Machine-learning estimates, not calculations

{"compound": "Fd-3m ZrMo2(100) on Fm-3m LiBr(100)", "method": "ML-r2SCAN+rVV10", "remark": "this method failed a lab check: work of separation", "ideal work of separation [J/m^2]": 0.9}
{"compound": "trigonal Sm₂O₂S (0001) on rhombohedral SbI₃ (0001)", "method": "ML-r2SCAN+rVV10", "ideal work of separation [J/m^2]": 0.3}
{"compound": "P42/n Hf3Ge(100) on P21/c Pd7Se2(10-1)", "method": "ML-r2SCAN+rVV10", "ideal work of separation [J/m^2]": 4.6}
{"compound": "trigonal AgScSe₂ (0001) on tetragonal CuInS₂ (101)", "method": "ML-r2SCAN+rVV10", "ideal work of separation [J/m^2]": 0.7}
{"compound": "Imma Zn2SnO4(101) [spinel (111)] on P63mc AlN(0001)B", "method": "ML-r2SCAN+rVV10", "ideal work of separation [J/m^2]": 3.1}
{"compound": "orthorhombic Au₂O₃ (100) on hexagonal WSe₂ (0001)", "method": "ML-r2SCAN+rVV10", "ideal work of separation [J/m^2]": 0.5}
{"compound": "hexagonal Co (101̄0) on rhombohedral CaCO₃ (101̄4)", "method": "ML-r2SCAN+rVV10", "remark": "this method failed a lab check: work of separation", "ideal work of separation [J/m^2]": 1.2}
{"compound": "hexagonal Cr₂AlC (101̄0) on rhombohedral Sb (0001)", "method": "ML-r2SCAN+rVV10", "ideal work of separation [J/m^2]": 0.9}
{"compound": "Sn (100)/Cu₂O (111) interface", "method": "ML-r2SCAN+rVV10", "remark": "this method failed a lab check: a work of adhesion's change between two substrates", "ideal work of separation [J/m^2]": 1.3}
{"compound": "hexagonal NbN (101̄1) on orthorhombic Ag₃Sn (100)", "method": "ML-r2SCAN+rVV10", "ideal work of separation [J/m^2]": 2.7}
{"compound": "hexagonal Mg (101̄0) on hexagonal TaB₂ (101̄2)", "method": "ML-r2SCAN+rVV10", "ideal work of separation [J/m^2]": 2.3}
{"compound": "cubic Ca (110) on Nowotny–Juza LiZnN (110)", "method": "ML-r2SCAN+rVV10", "remark": "this method failed a lab check: work of separation", "ideal work of separation [J/m^2]": 1.5}
{"compound": "Cmcm Pd3Te2(010) on Fd-3m YIr2(110)", "method": "ML-r2SCAN+rVV10", "ideal work of separation [J/m^2]": 3.1}
{"compound": "cubic antiperovskite K₃OI (100) on hexagonal Si₃N₄ (101̄0)", "method": "ML-r2SCAN+rVV10", "ideal work of separation [J/m^2]": 2.3}
{"compound": "P42/mnm CoGa3(111) on P6/mmm NbB2(10-11)", "method": "ML-r2SCAN+rVV10", "ideal work of separation [J/m^2]": 2.2}
{"compound": "face-centered cubic Pt (100) on orthorhombic PtGe₂ (101)", "method": "ML-r2SCAN+rVV10", "ideal work of separation [J/m^2]": 3.6}
{"compound": "rhombohedral FeBO₃ (101̄1) on orthorhombic SrCaSn (100)", "method": "ML-r2SCAN+rVV10", "ideal work of separation [J/m^2]": 2.1}
{"compound": "tetragonal CuGaSe₂ (101) on 2H delafossite AgAlO₂ (101̄0)", "method": "ML-r2SCAN+rVV10", "ideal work of separation [J/m^2]": 0.7}
{"compound": "face-centered cubic Pt (100) on trigonal IrGe₄ (101̄1)", "method": "ML-r2SCAN+rVV10", "ideal work of separation [J/m^2]": 4}
{"compound": "Cmcm Hf3AlN(021) on I4/m Nb4N5(100)", "method": "ML-r2SCAN+rVV10", "ideal work of separation [J/m^2]": 3.6}
{"compound": "Sr (111)/TaC (110) interface", "method": "ML-r2SCAN+rVV10", "remark": "this method has passed no lab check, and failed one on pairs that react", "ideal work of separation [J/m^2]": 2.8}
{"compound": "tetragonal Hf₃Te₂ (001) on rock-salt NiO (100)", "method": "ML-r2SCAN+rVV10", "remark": "this method failed a lab check: work of separation", "ideal work of separation [J/m^2]": 0.7}
{"compound": "tetragonal AuI (001) on cubic Mg₃NF₃ (100)", "method": "ML-r2SCAN+rVV10", "ideal work of separation [J/m^2]": 0.3}
{"compound": "P4/mmm CoPt(001) on Cmce LaOS(110)", "method": "ML-r2SCAN+rVV10", "remark": "this method failed a lab check: work of separation", "ideal work of separation [J/m^2]": 1.6}